Within an ML model of a dielectric-dependent hybrid with spin–orbit coupling, SrTiO3/LaGa0.25Sc0.75O3 on KNbO3(001) (remark: this method failed a lab check) is found to have an E_v(SrTiO₃) - E_v(LaGa₀.₂₅Sc₀.₇₅O₃) of 0.30 eV.

Within an ML model of a dielectric-dependent hybrid with spin–orbit coupling, NaSbO3/SrHf0.5Ti0.5O3 on Sr0.5Pb0.5Hf0.5Sn0.5O3(001) (remark: this method failed a lab check) is found to have an E_v(NaSbO₃) - E_v(SrHf₀.₅Ti₀.₅O₃) of -0.30 eV.